Estimates for ideal, clean interfaces

Rh (111)/IrSi (011) was studied in ML-estimated r2SCAN+rVV10 (remark: this method has passed no lab check, and failed one on pairs that react), where its interface separation energy equals 3.97 J m-2. cubic ZnSe₂ (110) covered by cubic YIr₂ (110) was studied in ML-estimated r2SCAN+rVV10 (remark: this method failed a lab check: work of separation), where its work of separation per unit area equals 2.97 J m-2. orthorhombic Ru₂Si (010) covered by rhombohedral LaCuO₃ (112̄0) was studied in ML-estimated r2SCAN+rVV10, where its work of separation per unit area equals 3.27 J m-2. Pm-3m HfIr3(100) on P4/mmm TiAlN2(001) [rock salt (100)] was studied in ML-estimated r2SCAN+rVV10, where its work of separation per unit area equals 3.98 J m-2. Within ML-estimated r2SCAN+rVV10, Pm-3n V3Sn(111) on P-3m1 Ge2As2Te5(0001) (remark: this method failed a lab check: work of separation) is found to have a work of separation per unit area of 2.55 J m-2. hexagonal Ti (0001) covered by CsCl-type HoHg (110) was studied in ML-estimated r2SCAN+rVV10, where its work of separation per unit area equals 2.96 J m-2. SnSe (100) [Pnma] covered by tetragonal Sn (110) was studied in ML-estimated r2SCAN+rVV10 (remark: this method failed a lab check: work of separation), where its work of separation per unit area equals 0.46 J m-2. zircon-type GdVO₄ (110) covered by grossite CaAl₄O₇ (100) was studied in ML-estimated r2SCAN+rVV10, where its work of separation per unit area equals 1.32 J m-2. Within ML-estimated r2SCAN+rVV10, P21/m MoTe2(001) on F-43m GaSb(110) (remark: this method failed a lab check: work of separation) is found to have a work of separation per unit area of 0.21 J m-2. Within ML-estimated r2SCAN+rVV10, hexagonal Ti₅Si₃ (101̄0) covered by orthorhombic HfSi (110) is found to have a work of separation per unit area of 4.05 J m-2. Within ML-estimated r2SCAN+rVV10, F-43m VFeSb(110) on Pnma YScO3(001) is found to have a work of separation per unit area of 2.37 J m-2. C15 HfMo₂ (110) covered by TaN (101̄0) [P6̄m2] was studied in ML-estimated r2SCAN+rVV10, where its work of separation per unit area equals 4.08 J m-2. Within ML-estimated r2SCAN+rVV10, P63/mmc Ti2AlC(0001) on I41/amd Sn(100) is found to have a work of separation per unit area of 3.28 J m-2. Within ML-estimated r2SCAN+rVV10, cubic ScPt (111) covered by tetragonal Hf₂Ge (112) is found to have a work of separation per unit area of 3.21 J m-2. tetragonal Pd₄S (100) covered by fcc Pt (110) was studied in ML-estimated r2SCAN+rVV10, where its work of separation per unit area equals 3.6 J m-2. Within ML-estimated r2SCAN+rVV10, P4/mbm Nb3B2(100) on I4/mcm RbN3(001) (remark: this method failed a lab check: work of separation) is found to have a work of separation per unit area of 1.96 J m-2. P21/c BaO2H2(001) on P41212 TeO2(110) was studied in ML-estimated r2SCAN+rVV10, where its work of separation per unit area equals 1.03 J m-2. Within ML-estimated r2SCAN+rVV10, Cr (110)/VSi₂ (112̄1) (remark: this method has passed no lab check, and failed one on pairs that react) is found to have an interface separation energy of 4.19 J m-2. cubic ZrB₁₂ (111) covered by cubic HfW₂ (111) was studied in ML-estimated r2SCAN+rVV10, where its work of separation per unit area equals 8.23 J m-2. Within ML-estimated r2SCAN+rVV10, rhombohedral CaCO₃ (101̄4) covered by rhombohedral PdCoO₂ (0001) (remark: this method failed a lab check: work of separation) is found to have a work of separation per unit area of 1.44 J m-2. Within ML-estimated r2SCAN+rVV10, R3m InGaZnO4(11-20) on P-3m1 CaI2(0001) is found to have a work of separation per unit area of 0.34 J m-2. Within ML-estimated r2SCAN+rVV10, orthorhombic YSi (111) covered by orthorhombic Nb₂B₃ (010) is found to have a work of separation per unit area of 3.11 J m-2. hexagonal CuAlO₂ (101̄0) covered by marcasite-type NiSb₂ (101) was studied in ML-estimated r2SCAN+rVV10 (remark: this method failed a lab check: work of separation), where its work of separation per unit area equals 0.48 J m-2. trigonal CaZn₂P₂ (0001) covered by rhombohedral PtTe (0001) was studied in ML-estimated r2SCAN+rVV10 (remark: this method failed a lab check: work of separation), where its work of separation per unit area equals 0.86 J m-2. Within ML-estimated r2SCAN+rVV10, Pm-3n Nb3Sn(111) on Im-3m W(111) is found to have a work of separation per unit area of 5.85 J m-2. Immm CsS(101) on R-3m RbTbSe2(10-14) was studied in ML-estimated r2SCAN+rVV10, where its work of separation per unit area equals 0.38 J m-2. Within ML-estimated r2SCAN+rVV10, TaN (112̄0) [P6̄m2] covered by hexagonal Nb₅N₆ (101̄2) is found to have a work of separation per unit area of 2.86 J m-2. orthorhombic ThS₂ (011) covered by rhombohedral IrF₃ (101̄4) was studied in ML-estimated r2SCAN+rVV10, where its work of separation per unit area equals 2.88 J m-2. Within ML-estimated r2SCAN+rVV10, orthorhombic Co₂Si (101) covered by fcc Ag (100) is found to have a work of separation per unit area of 2.67 J m-2. Within ML-estimated r2SCAN+rVV10, P63/mcm Ta5N6(0001) on Fm-3m HfB12(111) is found to have a work of separation per unit area of 4.24 J m-2. Within ML-estimated r2SCAN+rVV10, hexagonal ZnS (0001)A [4H polytype] covered by hexagonal V₂AlC (0001) (remark: this method failed a lab check: work of separation) is found to have a work of separation per unit area of 2.13 J m-2. Within ML-estimated r2SCAN+rVV10, tetragonal SnF₄ (001) covered by L21 Co₂FeAl (100) (remark: this method failed a lab check: work of separation) is found to have a work of separation per unit area of 1.2 J m-2.